Estimates from a network trained on simulations for real and hypothetical materials (not simulated directly)

With ML-r²SCAN, quasi-harmonic to first order, we obtain for rhombohedral Sc3C4N in R-3m, #166 a r²SCAN orientation-averaged coefficient of linear thermal expansion at 300 K of 7.7 10⁻⁶/K.
Calculations on La on Ba's site in BaZrO3 in Pm-3m (in the growth that favours it most) with ML-r²SCAN with HSE06 band edges (remark: further charges may be stable) yield an E_form (EF at midgap) of -1.55 eV.
Calculations on orthorhombic Ca3Sr4Ag4 in Immm, #71 with ML-r2SCAN yield a Drude plasma frequency of 3.08 eV.
Calculations on the (10-110) face of rhombohedral Al5SiN4 in R-3m, #166 with ML-r2SCAN yield an E_ads(H) from r2SCAN of -0.68 eV.